Learned estimates of DFT results for known or invented materials:

ML-r2SCAN meta-GGA run on Zr3ZnH3Rh (P42/mmc, No. 131) finished: phonon-limited resistivity at 300 K = 44 μΩ cm
ML-r2SCAN meta-GGA run on Pt2TiMg (Fm-3m, No. 225) finished: phonon-limited resistivity at 300 K = 31 μΩ cm